Surrogate-model predictions

{"compound": "pentatungsten trisilicide (101) covered by scandium (0001)", "method": "ML-r²SCAN+rVV10", "remark": "this method has passed no lab check, and failed one on pairs that react", "ideal work of separation (W_sep) [J m-2]": 4.05}
{"compound": "P63mc CdS(10-10) on R-3m Ba2NF(0001)", "method": "ML-r²SCAN+rVV10", "separation work [J m-2]": 0.94}